Crystal  Space group  Case  Theory  Remark  Result
InxGa1−xAs (x = 0.5625)/In0.6875Ga0.3125As0.4375Sb0.5625 heterojunction on a (001) In0.625Al0.375As substrate  -  -  ML-HSE06 + spin-orbit coupling  this method failed a lab check  valence band offset E_v(first layer) − E_v(second layer) -0.63 eV
YPO4(100)/MoSe2(0001)  -  -  ML-r²SCAN+rVV10  this method failed a lab check  interfacial work of separation 0.35 J/m²
RaSrFe2O5  P4/mmm  (101) surface  ML-r²SCAN+U  -  ionisation energy 4.12 eV
Mn2P2O7  C2/c  -  ML-r²SCAN+U  -  bulk modulus B_0 110 GPa
yttrium magnesium oxide Y4MgO2  P1, no. 1  -  ML-r²SCAN  -  formation energy from the elements -1.80 eV per atom
intermetallic Au47Cu16Sn  I4/mmm, no. 139  -  ML-r²SCAN  -  G-modulus 23.3 GPa
Ge(110) covered by YZn  -  -  ML-r²SCAN  -  interfacial energy σ -1.15 J/m²
nickel germanide Ni3Ge  Imm2, no. 44  -  ML-r²SCAN  -  formation energy from the elements -0.17 eV per atom
GaAs1−xPx (x = 0.125)/InxGa1−xP (x = 0.4375) heterojunction on a (001) AlAs substrate  -  -  ML-HSE06 + spin-orbit coupling  this method failed a lab check  valence band offset E_v(first layer) − E_v(second layer) 0.42 eV
intermetallic MgCuIn3  I4mm, no. 107  -  ML-r²SCAN+rVV10, quasi-harmonic to first order  -  average linear CTE at 300 K (r2SCAN) 19.2 10⁻⁶/K
Fe5V2O12  C2  at 300 K  ML-r²SCAN+U  -  isotope-pure lattice thermal conductivity (LTC) 4.7 W/m-K
Bi(0001) coating on Ti-ended Mn5Si3-structured Ti5Si3(10−11)  -  -  ML-r²SCAN+rVV10  this method failed a lab check  interfacial work of separation 1.79 J/m²
Pt3Ba  C222  (221) surface  ML-r²SCAN  -  electron work function 3.35 eV
a-Ge0.83W0.13Ga0.04O2.11  -  -  ML-r²SCAN  a learned potential made the glass  DC dielectric constant 6.20
Sr0.6Ta0.4O1.6/GaN heterojunction  -  -  ML-r²SCAN with hybrid band edges  a learned potential made the glass; this method failed a lab check  electron injection barrier 1.82 eV
intermetallic V5Nb4Ni  P4/mmm, no. 123  -  ML-r²SCAN  -  estimated bandgap energy 0.00 eV